Estimated by a model fitted to DFT

[estimated r2SCAN+rVV10] Fm-3m Rh2P(100) on Pnma CuSbS2(001) (remark: this method failed a lab check: work of separation): W_sep = 2.98 J/m^2
[estimated r2SCAN+rVV10] Ta2N(11-2-1) on a Ni2Ge(101) substrate: W_sep = 3.94 J/m^2